CsLa2Nd2Al2InSe8 (space group I-42m) was studied in ML-r²SCAN, where its electronic permittivity equals 8.2.

Within ML-HSE, ScPr3O6 (space group C2/c) is found to have an electronic permittivity of 3.93.

Within ML-r²SCAN0, Ac2Mo3O12 (space group P-421m) is found to have an electronic permittivity of 2.79.

Within ML-HSE, CsFeW₂O₈ (space group I222) is found to have an electronic permittivity of 3.18.

Within ML-r²SCAN, Ag₂BeGeS₄ (space group I4̄) is found to have an electronic permittivity by r2SCAN of 6.44.

CoV(BO3)2 (space group R-3) was studied in ML-HSE, where its electronic permittivity equals 4.16.

Rb₃Tl₂SBrCl₉ (space group P3) was studied in ML-r²SCAN and r²SCAN+rVV10, where its electronic permittivity equals 3.55.

Within ML-r²SCAN and r²SCAN+rVV10, BiSb₇Se₁₂ (space group C2/m) is found to have an electronic permittivity of 20.0.

Al₁₀Ga₃Sb₈P₅ (space group P4̄3m) was studied in ML-r²SCAN, where its electronic permittivity by r2SCAN equals 10.1.

Ba₃CaSb₂O₉ (space group P6₃/mmc) was studied in ML-r²SCAN+U and HSE06, where its electronic permittivity equals 3.49.

Within ML-r²SCAN, Li₂Y₂ThSi₂N₈ (space group P2₁/m) is found to have an electronic permittivity by r2SCAN of 6.30.

Mg(BF4)2 (space group C2/m) was studied in ML-HSE, where its electronic permittivity equals 1.86.

Ra2As2O7 (space group C2/c) was studied in ML-r²SCAN, where its electronic permittivity by r2SCAN equals 2.93.

Within ML-r²SCAN and r²SCAN+rVV10, MgB₂N₂H₁₁ (space group P2₁/c) is found to have an electronic permittivity of 2.49.

Within ML-r²SCAN, RbNa₃PoSe (space group P1̄) is found to have an electronic permittivity by r2SCAN of 4.18.

K3LiAlS14 (space group P3m1) was studied in ML-r²SCAN, where its electronic permittivity by r2SCAN equals 3.98.

Tl₂NpSnS₄ (space group P2/m) was studied in ML-HSE, where its electronic permittivity equals 9.1.

Cu₂Mg₂O₃ (space group C2/m) was studied in ML-HSE, where its electronic permittivity equals 4.26.

LaVO₄ (space group I4₁/a) was studied in ML-r²SCAN, where its electronic permittivity by r2SCAN equals 4.49.

Bi₃S₅ (space group P1̄) was studied in ML-r²SCAN, where its electronic permittivity by r2SCAN equals 10.8.

Si2AlAs (space group I-42d) was studied in ML-r²SCAN, where its electronic permittivity by r2SCAN equals 10.5.

Ca₂La₂Ti₃NiO₁₂ (space group P1) was studied in ML-r²SCAN, where its electronic permittivity by r2SCAN equals 5.58.

Sr3TiNi2O11 (space group P1) was studied in ML-r²SCAN, where its electronic permittivity by r2SCAN equals 5.51.

La₃ScO₆ (space group Cmc2₁) was studied in ML-HSE, where its electronic permittivity equals 3.83.